Formula, Theory, Remark, Result
a-(Al2O3)0.81(La2O3)0.095(SiO2)0.095, ML-DFT (r2SCAN), a learned potential made the glass, predicted gap with tail states 4.14 eV
amorphous Sb74Al26 oxide, ML-hybrid DFT (HSE06), a learned potential made the glass, predicted gap with tail states 3.64 eV
amorphous Si10Te68Se22, ML-r²SCAN+D3, a learned potential made the glass, predicted gap without tail states 1.06 eV
a-(Ta2O5)0.336(Al2O3)0.227(TiO2)0.266(SiO2)0.172, ML-DFT (r2SCAN), a learned potential made the glass, predicted gap with tail states 3.29 eV